# Approximate values from a learned model for known or invented materials (not calculations)

Compound; Method; Remark; Result
amorphous Si0.72Sc0.13Hf0.11Ti0.04O1.336N0.399; ML-r2SCAN meta-GGA; a learned potential made the glass; estimated band gap including tail states 2.8 eV
amorphous 74.6SiO2–21.8TiO2–3.6La2O3 (mol%); ML-HSE06 hybrid DFT; a learned potential made the glass; estimated band gap including tail states 4.9 eV
amorphous As91Y9 oxynitride with 15% N; ML-r2SCAN meta-GGA; a learned potential made the glass; estimated band gap including tail states 2.8 eV
amorphous Al0.55Ga0.45O1.327N0.115; ML-HSE06 hybrid DFT; a learned potential made the glass; estimated band gap including tail states 4.1 eV
amorphous 90.1SiO2–9.9Ta2O5 (mol%); ML-r2SCAN meta-GGA; a learned potential made the glass; estimated band gap including tail states 4.4 eV
amorphous Y0.49Si0.42Ti0.09O1.411N0.23; ML-r2SCAN meta-GGA; a learned potential made the glass; estimated band gap including tail states 2.9 eV
amorphous Ge29Sb14Te57; ML-r²SCAN+D3; a learned potential made the glass; estimated electronic gap not counting tail states 0.9 eV
amorphous As26Ga23Ge6Te21S24; ML-HSE06 hybrid DFT; a learned potential made the glass; estimated electronic gap not counting tail states 1.9 eV
amorphous Si61Sr32Al7 oxide; ML-HSE06 hybrid DFT; a learned potential made the glass; estimated band gap including tail states 5.4 eV
amorphous Sb49Al7Se28S16; ML-HSE06 hybrid DFT; a learned potential made the glass; estimated electronic gap not counting tail states 1.6 eV
amorphous Sb16Te24S6Se54; ML-r²SCAN+D3; a learned potential made the glass; estimated electronic gap not counting tail states 1.1 eV
amorphous As36Sb13Te51; ML-HSE06 hybrid DFT; a learned potential made the glass; estimated electronic gap not counting tail states 1.3 eV
amorphous Sb18As23Te59; ML-r²SCAN+D3; a learned potential made the glass; estimated electronic gap not counting tail states 0.9 eV
amorphous Sb27Ge38Te35; ML-r²SCAN+D3; a learned potential made the glass; estimated electronic gap not counting tail states 1.0 eV
amorphous Si18As8S74; ML-r²SCAN+D3; a learned potential made the glass; estimated electronic gap not counting tail states 2.6 eV
amorphous Ge29S21Se50; ML-HSE06 hybrid DFT; a learned potential made the glass; estimated electronic gap not counting tail states 2.5 eV
amorphous V37Si35La28 oxide; ML-r2SCAN meta-GGA; a learned potential made the glass; estimated band gap including tail states 3.0 eV
amorphous Si44Mg31Y25 oxynitride with 36% N; ML-r2SCAN meta-GGA; a learned potential made the glass; estimated band gap including tail states 3.3 eV
amorphous Si40Ta40La20 oxynitride with 16% N; ML-HSE06 hybrid DFT; a learned potential made the glass; estimated band gap including tail states 4.1 eV
amorphous Sr0.58Si0.33Ti0.09O1.141N0.186; ML-HSE06 hybrid DFT; a learned potential made the glass; estimated band gap including tail states 4.0 eV
amorphous Si16Ge4S63Se17; ML-r²SCAN+D3; a learned potential made the glass; estimated electronic gap not counting tail states 2.4 eV
amorphous La0.38Al0.33Si0.29O0.875N0.514; ML-r2SCAN meta-GGA; a learned potential made the glass; estimated band gap including tail states 2.9 eV
amorphous Si6Ge13Se43S38; ML-HSE06 hybrid DFT; a learned potential made the glass; estimated electronic gap not counting tail states 2.7 eV
amorphous Ge24Si14Ga14Se32Te16; ML-HSE06 hybrid DFT; a learned potential made the glass; estimated electronic gap not counting tail states 1.8 eV
amorphous 75.8TiO2–9.9Al2O3–14.3SiO2 (mol%); ML-HSE06 hybrid DFT; a learned potential made the glass; estimated band gap including tail states 4.0 eV
amorphous Si0.47Al0.34Y0.19O1.198N0.358; ML-r2SCAN meta-GGA; a learned potential made the glass; estimated band gap including tail states 3.6 eV
amorphous Ge44As17Se39; ML-HSE06 hybrid DFT; a learned potential made the glass; estimated electronic gap not counting tail states 1.7 eV
amorphous Si53Al34Y13 oxide; ML-r2SCAN meta-GGA; a learned potential made the glass; estimated band gap including tail states 4.6 eV
amorphous Si52Sb5S43; ML-HSE06 hybrid DFT; a learned potential made the glass; estimated electronic gap not counting tail states 2.4 eV
amorphous Si0.95Mg0.05O1.671N0.186; ML-r2SCAN meta-GGA; a learned potential made the glass; estimated band gap including tail states 4.2 eV
amorphous Sn27As13Te60; ML-HSE06 hybrid DFT; a learned potential made the glass; estimated electronic gap not counting tail states 1.2 eV
amorphous Si0.52Al0.48O1.071N0.459; ML-HSE06 hybrid DFT; a learned potential made the glass; estimated band gap including tail states 4.5 eV